Values estimated by a neural network for real and hypothetical materials.

the Os(0001)–YF₃(001) interface was studied in ML-r²SCAN+rVV10 with HSE06 band edges, where its Ec − EF at the interface equals 4.53 eV. Within ML-r2SCAN meta-GGA, a (0001) slab of MoMgN₂ (R3̄m) is found to have a workfunction of 3.04 eV. Within ML-r²SCAN+rVV10, C₁₀H₁₃NOS (P1̄) is found to have a hole effective mass mp* of 8.3 mₑ. Within ML-r2SCAN meta-GGA, a (100) slab of Ga₃ZnLa (I4̄m2) is found to have a specific surface energy of 0.86 J m⁻². A (101) slab of ordered W₀.₇₅Mo₀.₂₅ (Immm) was studied in ML-r2SCAN meta-GGA, where its specific surface energy equals 3.67 J m⁻². Within ML-r2SCAN meta-GGA, a (0001) slab of SnCs₂As₂O₆ (P3̄m1) (from the bulk band edges) is found to have an ionization potential of 3.68 eV. ErH₅C₇SeO₃ (P2₁/c) was studied in ML-r²SCAN+rVV10, where its hole effective mass mp* equals 2.60 mₑ. Within ML-r²SCAN with HSE06 band edges, Al replacing Lu (Al_Lu) in Sn₂Lu₂O₇ (Fd3̄m) (remark: further charges may be stable) is found to have a donor level (+/0) above Ev of 0.61 eV.